1. Sc2VO8P in I-4m2, #119: ML-HSE06 estimated bandgap 4.55 eV
2. Nb4N5/GaAs (110) contact: ML-r²SCAN interfacial energy σ 1.71 J/m²